Estimates from a network trained on simulations for known or invented materials.

[an ML model of a dielectric-dependent hybrid with spin–orbit coupling] junction between SrSnO3 and KTa0.25Nb0.75O3, (001) orientation, at the in-plane lattice constant of SrTiO3 (remark: this method failed a lab check): CBO (KTa0.25Nb0.75O3 − SrSnO3) = -1.08 eV